| Formula | Functional | n-type barrier height [eV] |
|---|---|---|
| zinc(0001)/rutile-structured germanium dioxide (110) | ML-r²SCAN+rVV10 with HSE06 band edges | 0.22 |